| Formula | Symmetry | Method | Bulk modulus B [GPa] |
|---|---|---|---|
| MgIrN₂ | P4̄m2 | ML-r2SCAN+rVV10 | 184 |